A fitted model's guesses (not simulated directly)

## ScTi₆Si₂N₁₀ (R3̄m), (101̄4) face
ML-r2SCAN results
ΔE_N* (r2SCAN): 0.13 eV

## amorphous S20Te80
ML-r²SCAN with HSE06's shift results
remark: a learned potential made the glass; this method failed a lab check
estimated Tauc band gap: 0.53 eV

## amorphous Sb71Al23Y6 oxide
an ML model of a learned potential results
dens.: 4.28 g cm⁻³

## SiO₂/HfO₂ (amorphous, oxide dipole layer with Al/Bi = 50/50)
ML-r2SCAN results
remark: a learned potential made the glass; this method failed a lab check; the HfO2 is largely crystalline
Vth shift: -0.355 V